Q: What does ML-r²SCAN give for the (11-20) surface of YCF7 in P-3?
A: The IP is 10.08 eV.

Task: estimate the ML-r²SCAN result for the (0001) surface plane of hexagonal Sc12InAsO20 in P6_3/mmc.
Answer: IP 5.17 eV

Q: What does ML-r2SCAN+U give for the (010) surface plane of triclinic Ag4GeOs3Pd2O12 in P1?
A: The IP is 5.34 eV.

Task: estimate the ML-r2SCAN+rVV10 result for the (0001) surface plane of trigonal NiGa2Se4 in P-3m1.
Answer: IP 4.71 eV

Task: estimate the ML-r²SCAN result for the (100) surface of C17H15N3 in P-1.
Answer: IP 4.87 eV

Task: estimate the ML-r2SCAN+U result for the (110) surface plane of monoclinic BiCa2BP2O10 in P2_1/m.
Answer: IP 6.52 eV

Task: estimate the ML-r²SCAN result for the (210) surface plane of orthorhombic Be2SiO4 (beryllium silicate) in Pnma.
Answer: IP 7.82 eV

Task: estimate the ML-r²SCAN result for the (11-26) surface plane of rhombohedral Au6TeO12 in R-3.
Answer: IP 6.79 eV

Q: What does ML-r²SCAN give for the (10-14) surface of Li3Mg18In3Te8Se16 in R-3c?
A: The IP is 5.31 eV.

Q: What does ML-r²SCAN give for the (100) surface of Rb2Ge3O6(O2) in P21/m?
A: The IP is 4.32 eV.

Task: estimate the ML-r²SCAN result for the (211) surface plane of monoclinic HfBSe4 in P2_1/c.
Answer: IP 5.58 eV

Task: estimate the ML-r2SCAN+rVV10 result for the (001) surface of CsScGeTe3 in P21/m.
Answer: IP 2.78 eV

Q: What does ML-r2SCAN+rVV10 give for the (111) surface plane of orthorhombic CdBi in Pbca?
A: The IP is 4.34 eV.

Task: estimate the ML-r²SCAN result for the (010) surface plane of orthorhombic In4S3 in Pnnm.
Answer: IP 5.16 eV

Task: estimate the ML-r²SCAN result for the (10-10) surface of Gd15Bi16InO48 in R3.
Answer: IP 4.89 eV

Task: estimate the ML-r2SCAN+rVV10 result for the (100) surface plane of tetragonal Ge2SiS6 in P4_2/m.
Answer: IP 6.38 eV

Q: What does ML-r2SCAN+rVV10 give for the (31-2) surface plane of monoclinic C12H18Br2 in P2_1/c?
A: The IP is 5.72 eV.

Task: estimate the ML-r²SCAN result for the (01-12) surface plane of trigonal Na4Hf5O12 in P-3m1.
Answer: IP 5.34 eV

Task: estimate the ML-r²SCAN result for the (001) surface plane of monoclinic CsGaS2 in C2/c.
Answer: IP 5.12 eV

Q: What does ML-r²SCAN give for the (100) surface plane of cubic CaTiO3 (calcium titanium oxide) in Pm-3m?
A: The IP is 5.36 eV.

Q: What does ML-r²SCAN give for the (010) surface plane of monoclinic TmAuMo2O8 in P2/c (remark: 4f levels left out)?
A: The IP is 6.64 eV.

Q: What does ML-r²SCAN give for the (10-2) surface plane of monoclinic CuAlH4 in P2_1/c?
A: The IP is 5.17 eV.

Task: estimate the ML-r2SCAN+rVV10 result for the (102) surface plane of monoclinic Ba2PH in P2_1/c.
Answer: IP 2.97 eV

Q: What does ML-r²SCAN give for the (10-1) surface plane of triclinic Mn2GaSi2Te3S4 in P1?
A: The IP is 5.55 eV.